α-Ga$_2$O$_3$(0001)–ScNi interface
functional: ML-r2SCAN with HSE06 band edges
remark: this method failed a lab check
barrier height Φ$_{Bn}$: -0.11 eV

TiZr$_3$O$_9$ (space group Fm-3)
functional: ML-r2SCAN+U
bulk modulus: 195 GPa

Sr$_3$MgTa$_2$O$_9$ (space group Pm)
functional: ML-r2SCAN+rVV10
modulus of rigidity: 88 GPa

Si$_{0.875}$Sn$_{0.125}$/InAs$_{0.4375}$P$_{0.5625}$ on a (110) InP substrate
functional: ML-HSE06+SOC
remark: this method failed a lab check
valence band offset (Si$_{0.875}$Sn$_{0.125}$ relative to InAs$_{0.4375}$P$_{0.5625}$): 0.32 eV

Mg4IrGa2 (space group R-3m)
functional: ML-r2SCAN, quasi-harmonic to first order
r2SCAN-calculated average linear thermal expansivity at T = 300 K: 17.0 ppm/K

pyrite-type PtN$_2$, interstitial H ($\mathrm{H_{i}}$)
functional: ML-HSE
remark: further charges may be stable
ε(+/0) − E$_v$: 1.36 eV

P6/mmm SrPd5(10-10) on Fm-3m HfO2(110)
functional: ML-r2SCAN+rVV10
remark: this method failed a lab check
work of separation: 1.68 J/m2

Os(0001)/NaCl(001) interface
functional: ML-r2SCAN+rVV10 with HSE06 band edges
barrier height Φ$_{Bn}$: 3.31 eV

AlInN$_2$(100) [wurtzite (11-20)]/RbErO$_2$(10-14) stack
functional: ML-r2SCAN+rVV10 with HSE06 band edges
remark: 4f levels left out
valence band offset (AlInN$_2$ relative to RbErO$_2$): 1.68 eV

Ru$_4$Rh$_3$ (space group P-3m1)
functional: ML-r²SCAN
mean linear CTE at 300 K: 7.8 ppm/K

Ba$_7$Hg$_8$CdS$_{16}$ (space group P-1)
functional: ML-HSEsol
predicted bandgap: 2.89 eV

Fe(110)/LaScO$_3$(100) interface
functional: ML-r2SCAN+rVV10 with HSE06 band edges
barrier height Φ$_{Bn}$: 1.88 eV

MgPdCuSn (space group F-43m)
functional: ML-r²SCAN
bulk modulus: 109 GPa

Tl$_6$MnCl$_8$ (space group Fm-3m)
functional: ML-r2SCAN+U+rVV10
formation energy: -1.21 eV atom⁻¹

In$_6$Cu$_2$Sn$_3$Pd$_4$ (space group Pbam), (120)-oriented surface
functional: ML-r²SCAN
DFT-r2SCAN adsorption energy of atomic hydrogen: -0.04 eV

Fr$_3$AlF$_6$ (space group I4/m)
functional: ML-HSE
predicted bandgap: 7.60 eV